Estimated by a model fitted to DFT

Compound  Case  Method  Result
3C-SiC  Al on Si's site next to F on Si's site  ML-HSE06  fixed-charge binding energy for Al_Si(-1) + F_Si(0) → Al_Si–F_Si(-1) 0.57 eV
alpha-GaN  C on N's site next to Hf on Ga's site  surrogate HSE06  association energy for C_N(0) + Hf_Ga(+1) → C_N–Hf_Ga(+1) 0.03 eV